ML-HSE06 + SOC gives Hg$_{0.4375}$Mg$_{0.5625}$S$_{0.4375}$Te$_{0.5625}$/ZnSTe (81.25% Te), coherently strained to (001)-oriented GaSb (remark: this method failed a lab check) a CBM of ZnS$_{0.1875}$Te$_{0.8125}$ relative to Hg$_{0.4375}$Mg$_{0.5625}$S$_{0.4375}$Te$_{0.5625}$ of 0.77 eV.

ML-r²SCAN predicts that Cu$_2$Au$_6$Zn(0 1 0) surface (C2/m) has an E$_{vac}$ − E$_F$ of 4.88 eV.

ML-r2SCAN with HSE06 band edges gives EuSi2 on AlGaN2(10-10) (remark: this method failed a lab check) an n-type barrier height of 1.51 eV.

ML-r²SCAN gives FeCrV4O12 (C2) an average LTC at room temperature excluding isotope scattering, from r2SCAN Boltzmann transport calculations of 3.09 W/m-K.